Estimated by a model fitted to DFT

[estimated HSE06] GaP (F-43m), interstitial Ni carrying total charge +1, zinc-blende: kinetic barrier to long-range diffusion = 0.41 eV
[ML-r2SCAN] CdTe, Co_int^+2, zinc-blende: migration energy = 0.49 eV
[ML-HSE06] C (Fd-3m), interstitial Be diffusion, diamond-cubic, charge +2: migration barrier = 1.34 eV
[estimated r2SCAN] hcp Co, vacancy-mediated N_Co (V_Co partner): migration barrier = 0.95 eV
[ML-estimated DFT (r2SCAN)] Si (Fd-3m), vanadium migration by the vacancy mechanism, diamond-cubic, on Si's site, paired with a vacancy of Si, charge +2: migration barrier = 1.9 eV
[ML-predicted HSE06] ZnSe, C_Se-V_Se pair [0], zinc-blende: diffusion barrier = 2.01 eV
[estimated HSE06] AlAs, La in interstitial configuration in the +3 charge state, zinc-blende: long-range migration barrier = 1.72 eV
[ML-predicted r2SCAN] ZnTe (F-43m), +3 state of mobile interstitial Lu, zinc-blende: energy barrier for diffusion (excluding formation) = 1.34 eV